Machine-learning estimates, not calculations

ML-estimated r2SCAN+rVV10 gives trigonal GeO2(10-11) with an orthorhombic Ni2Si(001) overlayer (remark: this method failed a lab check: work of separation) a work of separation W_sep of 1.99 J m⁻². ML-estimated r2SCAN+rVV10 gives tetragonal SrS2(112) with a TiSi2(001) (Cmcm) overlayer (remark: this method failed a lab check: work of separation) a work of separation W_sep of 1.14 J m⁻².